Surrogate-model predictions

Formula; Symmetry; System; Method; Remark; Transition level above valence band (0/-1) [eV]
zinc-blende GaAs; F-43m; Mn on Ga's site next to Zn on Ga's site; ML-predicted HSE; shallow levels aren't counted; 0.36
diamond (carbon); -; V_C–Sb_C; surrogate HSE; shallow levels aren't counted; 2.26